Surrogate-model predictions

monoclinic HfO2, Nb_Hf substitutional defect in the first coordination shell of substitutional Hf on the O site by ML-HSE06 => binding energy for Hf_O(+2) + Nb_Hf(+1) → Hf_O–Nb_Hf(+3) 0.93 eV
4H-SiC, Sb on C's site next to Zn on Si's site by surrogate HSE06 (remark: shallow levels aren't counted) => ε(+2/+1) referenced to the valence band edge 0 eV
wurtzite GaN, complex of Re replacing a Ga atom and interstitial Ga by ML-HSE06 => energy gain upon Re_Ga(-1) + Ga_i(+1) → Re_Ga–Ga_i(0) 2.42 eV
Al2O3 in R-3c, As on O moving with a neighbouring V_O in charge state -1, corundum by estimated r2SCAN => energy barrier for diffusion (excluding formation) 4.71 eV
tetragonal ZrO2, vacancy-mediated Ta_Zr (V_Zr partner) with charge -3 by estimated r2SCAN => migration barrier 3.42 eV